# Output of a DFT surrogate for materials that may not exist (not first-principles results)

ML-HSE06 gives CrTiTaO<sub>6</sub> (space group P4<sub>2</sub>nm, tetragonal) an electronic permittivity of 5.3.

ML-HSE06 predicts that RbTlO (space group C2/m, monoclinic) has an electronic permittivity of 4.5.

ML-r2SCAN gives ZnIn<sub>4</sub>P<sub>4</sub>S (space group I-4, tetragonal) an electronic permittivity by r2SCAN of 9.

ML-r2SCAN and r2SCAN+rVV10 gives Na2HgGeTe4 (space group I-42m) an electronic permittivity of 10.

ML-HSE06 gives Li<sub>4</sub>CrCoSi<sub>3</sub>O<sub>10</sub> (space group P-4m2, tetragonal) an electronic permittivity of 2.9.

ML-r2SCAN gives AuRuF6 (space group C2/m) an electronic permittivity by r2SCAN of 4.9.

ML-HSE06, on the structure from r2SCAN+U gives MnCd<sub>2</sub>CuO<sub>4</sub> (space group C2/m, monoclinic) an electronic permittivity of 5.2.

ML-HSE06 gives Sr<sub>2</sub>ScInS<sub>5</sub> (space group Cmc2<sub>1</sub>, orthorhombic) an electronic permittivity of 5.4.

ML-r2SCAN+U and PBEsol+U gives FeClF<sub>6</sub> (space group P2<sub>1</sub>, monoclinic) an electronic permittivity of 2.7.

ML-HSE06 gives Sr<sub>3</sub>AgF<sub>7</sub> (space group Cmcm, orthorhombic) an electronic permittivity of 2.2.

ML-r2SCAN gives B<sub>15</sub>AsPo<sub>16</sub> (space group Cm, monoclinic) an electronic permittivity by r2SCAN of 11.

ML-HSE06 gives RbCu<sub>2</sub>I<sub>3</sub> (space group Cmcm, orthorhombic) an electronic permittivity of 3.9.

ML-r2SCAN gives Ga<sub>4</sub>ZrCN<sub>4</sub> (space group R3m, rhombohedral) an electronic permittivity by r2SCAN of 7.0.

ML-HSE06, on the structure from r2SCAN+U predicts that Ni<sub>2</sub>ScNbO<sub>6</sub> (space group Pc, monoclinic) has an electronic permittivity of 4.8.

ML-HSE06 gives NiRuF<sub>6</sub> (space group R-3, rhombohedral) an electronic permittivity of 2.8.

ML-PBE0 predicts that SrNpVO<sub>6</sub> (space group P312, trigonal) has an electronic permittivity of 4.3.